Estimates for ideal, clean interfaces

* F-43m NiMnSb(100) on Im-3m Li(110): ML-predicted r2SCAN+rVV10 work of separation 2.15 J/m²
* TaN (10−10) (tungsten carbide structure)–Ir (001) interface: ML-predicted r2SCAN+rVV10 (remark: this method has passed no lab check, and failed one on pairs that react) work of separation 3.15 J/m²